# Predictions of a model fitted to DFT for possibly hypothetical materials (not calculations)

When NiAl(110) on Sr-ended SrZrO3(010) (orthorhombic perovskite structure) is calculated with ML-r²SCAN+rVV10 with HSE06 band edges, the Ec − EF at the interface is 1.48 eV. When monoclinic strontium orthoarsenate [P2/c] is calculated with ML-HSE06 hybrid DFT, the high-frequency dielectric constant ε∞ is 2.90. We ran ML-HSE06 hybrid DFT on Ba2CdTe3 [Pnma] and found that its predicted energy gap is 2.10 eV. When tetragonal Ti₂Ni₂PtAgAl₂ [P-4m2] is calculated with ML-r2SCAN meta-GGA, the predicted energy gap is 0.00 eV.